Surrogate-model predictions

- monoclinic HfO2 in P21/c, Ca_Hf-Mn_i pair: ML-HSE06 (remark: shallow levels aren't counted) transition level for -1/-2 relative to the VBM 4 eV
- 4H-SiC, first-neighbour pair formed by Mg substituting for Si and one As atom in place of a host Si atom: ML-estimated HSE06 (remark: shallow levels aren't counted) thermodynamic 0/-1 level above the valence band 0.8 eV